Estimates for ideal, clean interfaces

At the ML-r2SCAN+rVV10 level, Fm-3m Rh(110) on a Cmcm FeAl6(100) substrate shows an ideal work of separation of 5.17 J/m2.
According to ML-r2SCAN+rVV10, Fm-3m Xe(111) on a P21/m PbTi3O7(100) substrate has an ideal work of separation of 0.21 J/m2.
According to ML-r2SCAN+rVV10, Pm-3n V3Si(100) on P63/mmc AlTi4N3(0001) has an ideal work of separation of 4.57 J/m2.
According to ML-r2SCAN+rVV10, I41/amd Sn(100) on a P-4m2 CdZnTe2(100) [zincblende (110)] substrate (remark: this method failed a lab check: work of separation) has an ideal work of separation of 0.5 J/m2.